None of the values below was calculated or measured; each is a machine-learned estimate of what the named method would yield. Some random noise has been added.

Surrogate hybrid DFT (HSE06) puts the defect binding energy (pair and separate parts all uncharged, positive means bound) for an extra Ta atom on the monolayer paired with O on the Se sublattice at nearest-neighbour distance in single-layer MoSe2 at 1.3 eV.
Applied to a vacancy of P next to Sb on Ga's site in zinc-blende GaP (F-43m), surrogate hybrid DFT (HSE06) gives the pair binding energy (neutral defects, energy cost of separating the pair) as 2.74 eV.
The short answer is that the surrogate DFT (r2SCAN) relaxed separation work for Sn(100) on W-ended WC(0001) (tungsten carbide structure) with H at a coverage of 1/3 ML where the two meet (remark: not checked against measurements) is 2.5 J m-2.
Going by surrogate DFT (r2SCAN), the dopant segregation energy (best interface site relative to the semiconductor interior, negative if the interface is preferred) for the Pt_i defect located at the Si(111)/La boundary (remark: an idealized interface) should be -3.1 eV.
